# Properties predicted by machine learning for known or invented materials

Q: What does ML-r²SCAN give for Mg5HfIr6 (Immm)?
A: The optical reflectivity R at 650 nm is 52 %.